Estimated by a model fitted to DFT

Within surrogate r²SCAN+rVV10, cubic TiRu(110) on a tetragonal AgGaS₂(101) substrate (remark: this method failed a lab check: work of separation) is found to have a work of separation of 2.5 J/m². Within surrogate r²SCAN+rVV10, hexagonal Ti₂AlC(0001) on a L10 MnPt(001) substrate is found to have a work of separation of 4.1 J/m². Within surrogate r²SCAN+rVV10, fcc Rh(100) on a tetragonal SrMoO₄(001) substrate (remark: this method failed a lab check: work of separation) is found to have a work of separation of 1.2 J/m². hexagonal YCu₅(0001) on an orthorhombic LaAsTe(101) substrate was studied in surrogate r²SCAN+rVV10 (remark: this method failed a lab check: work of separation), where its work of separation equals 1.5 J/m². Within surrogate r²SCAN+rVV10, LiTaO₃(112̄0) with a Mo(110) overlayer (remark: this method failed a lab check: a work of adhesion's change between two substrates) is found to have a work of separation of 2.1 J/m². Within surrogate r²SCAN+rVV10, P-6m2 TaN(11-20) on Fm-3m DyH2(110) is found to have a work of separation of 2.8 J/m². orthorhombic ScGe₂(010) on an orthorhombic Sr₃P₄(100) substrate was studied in surrogate r²SCAN+rVV10 (remark: this method failed a lab check: work of separation), where its work of separation equals 1.4 J/m². MoSi2-type TaNi₂(110) on a hexagonal Li₃P(101̄0) substrate was studied in surrogate r²SCAN+rVV10 (remark: this method failed a lab check: work of separation), where its work of separation equals 2.1 J/m². Within surrogate r²SCAN+rVV10, C15 YRh₂(110) on a tetragonal BaWO₄(112) substrate (remark: this method failed a lab check: work of separation) is found to have a work of separation of 1.2 J/m². hexagonal Zn(0001) on a monoclinic InTaO₄(010) substrate was studied in surrogate r²SCAN+rVV10 (remark: this method failed a lab check: work of separation), where its work of separation equals 0.9 J/m². Within surrogate r²SCAN+rVV10, Cmcm YGe3(001) on Immm Na2PtO2(011) (remark: this method failed a lab check: work of separation) is found to have a work of separation of 0.8 J/m². Within surrogate r²SCAN+rVV10, Pm-3m YB6(110) on Pnma PdSi(101) is found to have a work of separation of 2.3 J/m². Within surrogate r²SCAN+rVV10, P42/mnm CrO2(100) on Cmce LaOS(201) (remark: this method failed a lab check: work of separation) is found to have a work of separation of 1.6 J/m². Within surrogate r²SCAN+rVV10, tetragonal CuAl₂(101) on a fcc Rh(111) substrate is found to have a work of separation of 4.5 J/m². Within surrogate r²SCAN+rVV10, B-terminated MgB₂(0001) with an Au(001) overlayer (remark: this method has passed no lab check, and failed one on pairs that react) is found to have a work of separation of 2.9 J/m². tetragonal FePt(001) on a monoclinic MoO₂(010) substrate was studied in surrogate r²SCAN+rVV10, where its work of separation equals 2.5 J/m². cubic TiRu(110) on a tetragonal MgH₂(110) substrate was studied in surrogate r²SCAN+rVV10 (remark: this method failed a lab check: work of separation), where its work of separation equals 2.3 J/m². SrF₂(110) with a Ba(110) overlayer was studied in surrogate r²SCAN+rVV10 (remark: this method failed a lab check: a work of adhesion's change between two substrates), where its work of separation equals 0.5 J/m². cubic SrO(100) on a tetragonal PrOCl(001) substrate was studied in surrogate r²SCAN+rVV10, where its work of separation equals 0.3 J/m². Within surrogate r²SCAN+rVV10, Fm-3m LaH2(111) on I41md NbAs(001) is found to have a work of separation of 2.7 J/m². hexagonal MgB₂(101̄1) on a perovskite KMgH₃(110) substrate was studied in surrogate r²SCAN+rVV10 (remark: this method failed a lab check: work of separation), where its work of separation equals 1.4 J/m². hexagonal Zr₅Ge₃(101̄0) on an orthorhombic YGe(010) substrate was studied in surrogate r²SCAN+rVV10, where its work of separation equals 2.9 J/m². cubic LiZn(100) on a tetragonal Co₂B(110) substrate was studied in surrogate r²SCAN+rVV10, where its work of separation equals 3.2 J/m². hexagonal Be(101̄1) on a hexagonal Pt₂B(101̄0) substrate was studied in surrogate r²SCAN+rVV10, where its work of separation equals 3.8 J/m². marcasite-type CuSe₂(010) on a tetragonal ZnP₂(001) substrate was studied in surrogate r²SCAN+rVV10 (remark: this method failed a lab check: work of separation), where its work of separation equals 0.8 J/m². Within surrogate r²SCAN+rVV10, Pnma Ni2Si(101) on Fd-3m LiGa(111) is found to have a work of separation of 2 J/m². Within surrogate r²SCAN+rVV10, tetragonal MnIr(110) on a monoclinic NbTe₂(101̄) substrate is found to have a work of separation of 1.9 J/m². P63/mmc AuSn(0001) on Cmce Ga(001) was studied in surrogate r²SCAN+rVV10, where its work of separation equals 2 J/m². rhombohedral CuRhO₂(101̄1) on a cubic ScN(100) substrate was studied in surrogate r²SCAN+rVV10, where its work of separation equals 1.8 J/m². Pm-3m TbHg(100) on Pm-3m YZn(111) was studied in surrogate r²SCAN+rVV10, where its work of separation equals 2.6 J/m². Within surrogate r²SCAN+rVV10, cubic ScAl₃(111) on a L12 NbIr₃(110) substrate is found to have a work of separation of 4.8 J/m². Within surrogate r²SCAN+rVV10, Si-terminated CoSi(111) with a Zn(0001) overlayer (remark: this method has passed no lab check, and failed one on pairs that react) is found to have a work of separation of 2.4 J/m².